Output of a DFT surrogate for real and hypothetical materials (not simulated directly).

ML-r²SCAN+rVV10 predicts that F4NaO2Re (P-421m) has an effective mass (holes) of 32 m_0.

ML-DFT-r2SCAN gives the Ru(Tc) alloy at 450 K a grain boundary segregation free energy of -0.1 eV.